Surrogate-model predictions

tetragonal SrTiO3, 1NN complex of one S atom in place of a host O atom with a single Sc atom replacing Ti by ML-estimated HSE06 => binding energy of the pair in charge state +3 0.21 eV
α-quartz SiO2, extra, interstitial Cu atom paired with an extra, interstitial Li atom by ML-predicted HSE06 => binding energy (positive if they attract) (Cu_i(+1) + Li_i(+1) → Cu_i–Li_i(+2)) -0.99 eV
zinc-blende GaAs, P on Ga's site next to a vacancy of Ga by surrogate HSE06 => complex binding energy, P_Ga(+2) + v_Ga(-3) → P_Ga–v_Ga(-1) 1.82 eV
monoclinic HfO2 [P21/c], Ca in place of one Hf atom paired with Se replacing an O atom by ML-estimated HSE06 => complex binding energy, Ca_Hf(0) + Se_O(+2) → Ca_Hf–Se_O(+2) 2.88 eV